Machine-learning estimates for known or invented materials.

crystal, theory, remark, valence offset (film less substrate) [eV]
hexagonal CdSe (10-10) deposited on tetragonal Zr3GeO8 (001), ML-r2SCAN+rVV10 with HSE06 band edges, -, 2.8
rhombohedral Sr2NBr (10-14) deposited on tetragonal InGaP2 (100) [zincblende (110)], ML-r2SCAN+rVV10 with HSE06 band edges, -, -0.4
Pbcn BiVO4(010) on I-42d SiO2(001), ML-r2SCAN+rVV10 with HSE06 band edges, -, 1.3
P-43m Cu3NbS4(100) on P63/m Si3N4(10-10), ML-r2SCAN+rVV10 with HSE06 band edges, -, 0.4
P42/mnm GeO2(110) on Fm-3m PbTe(110), ML-r2SCAN+rVV10 with HSE06 band edges, -, -3.2
tetragonal CdZnTe2 (112) [zincblende (110)] deposited on hexagonal CdSe (10-10), ML-r2SCAN+rVV10 with HSE06 band edges, -, 0.7
cubic ScN (100) deposited on cubic BP (110), ML-r2SCAN+rVV10 with HSE06 band edges, -, 0.7
orthorhombic Ba2ZnAs2 (010) deposited on cubic Si (110), ML-r2SCAN+rVV10 with HSE06 band edges, -, -0.1
"rhombohedral Ga3PO7 (11-20) deposited on tetragonal Ba2CaWO6 (001), lattice match 3", ML-r2SCAN+rVV10 with HSE06 band edges, -, -0.8
"tetragonal Si3Ge (112) [diamond structure (110)] deposited on α-GaGeTe (0001), lattice match 2", ML-r2SCAN+rVV10 with HSE06 band edges, -, -0.2
cubic GeTe (100) deposited on orthorhombic SrSnO3 (010), ML-r2SCAN+rVV10 with HSE06 band edges, -, 3.4
antiferroelectric PbZrO3 (001) deposited on monoclinic BiVO4 (110), ML-r2SCAN+rVV10 with HSE06 band edges, -, 0.6
B1 KF (100) deposited on cubic Y3Al5O12 (110), ML-r2SCAN+rVV10 with HSE06 band edges, -, -2.7
orthorhombic InPO4 (001) deposited on cubic RbH (100), ML-r2SCAN+rVV10 with HSE06 band edges, -, -0.9
triclinic HfZrO4 (001) [baddeleyite (001)] deposited on hexagonal MoSe2 (0001), ML-r2SCAN+rVV10 with HSE06 band edges, -, -2.6
I41/a BaWO4(001) on I-4 ZnIn2Te4(100), ML-r2SCAN+rVV10 with HSE06 band edges, -, -2.3
Pnma GeS(100) on R-3c InBO3(10-11), ML-r2SCAN+rVV10 with HSE06 band edges, -, 3.1
orthorhombic Ca3VN3 (010) deposited on orthorhombic Y3TaO7 (010), ML-r2SCAN+rVV10 with HSE06 band edges, -, 3.0
Fm-3m LiF(100) on Pnna GeAsSe(001), ML-r2SCAN+rVV10 with HSE06 band edges, -, -3.4
R-3m MgB9N(10-11) on P42/mnm MgF2(100), ML-r2SCAN+rVV10 with HSE06 band edges, -, 5.9
"cubic Ar (100) deposited on cubic CdS (100), lattice match 2", ML-r2SCAN+rVV10 with HSE06 band edges, -, -5.0
Pnma AlO2H(100) on P63mc AlN(10-10), ML-r2SCAN+rVV10 with HSE06 band edges, -, -2.0
cubic BeS (110) deposited on orthorhombic K2S3 (010), ML-r2SCAN+rVV10 with HSE06 band edges, -, -1.2
I41/amd ZrSiO4(100) on Cc Cu2SiS3(010), ML-r2SCAN+rVV10 with HSE06 band edges, -, -3.9
R-3m LiCoO2(0001) on P4/nmm SmSF(001), ML-r2SCAN+rVV10 with HSE06 band edges, 4f levels left out, 0.8
scheelite HfGeO4 (001) deposited on cubic GaN (100), ML-r2SCAN+rVV10 with HSE06 band edges, -, -2.0
P3121 BeF2(10-10) on P63/mmc MoS2(0001), ML-r2SCAN+rVV10 with HSE06 band edges, -, -6.4
R-3c Al6Ge5(10-11) on I4/mmm Ba2SnO4(001), ML-r2SCAN+rVV10 with HSE06 band edges, -, 3.7
bixbyite Lu2O3 (110) deposited on cubic BaF2 (110), ML-r2SCAN+rVV10 with HSE06 band edges, -, 3.4
orthorhombic InS (010) deposited on rhombohedral La4Ti3O12 (10-14), ML-r2SCAN+rVV10 with HSE06 band edges, -, 1.8
trigonal BaMg2P2 (0001) deposited on trigonal SrMg2Bi2 (0001), ML-r2SCAN+rVV10 with HSE06 band edges, -, -1.3
R-3m Ge4As2Te7(0001) on Cmcm TlI(010), ML-r2SCAN+rVV10 with HSE06 band edges, -, 0.9